Estimated by a model fitted to DFT

| formula | space group | case | functional | remark | result |
|---|---|---|---|---|---|
| α-Al2O3 | - | nearest-neighbor pair of Sn on the Al site and C on the Al site | ML-estimated HSE06 | shallow levels aren't counted | ε(-2/-3) − E_V 6.14 eV |
| 2H-WS2 | P63/mmc | Se_S substitution next to a Cu_i interstitial | ML-HSE06 | - | binding energy at E_F = mid-gap 0 eV |
| ceria (CeO2) | Fm-3m | Te-on-O substitution in the first coordination shell of substitutional C on the Ce site | ML-HSE06 | - | defect-pair binding energy for C_Ce(0) + Te_O(+6) → C_Ce–Te_O(+6) 3.38 eV |
| monoclinic ZrO2 | - | one Ta atom in place of a host Zr atom and one Cd atom in place of a host Zr atom side by side | surrogate HSE06 | - | complex binding energy for total charge +2 0 eV |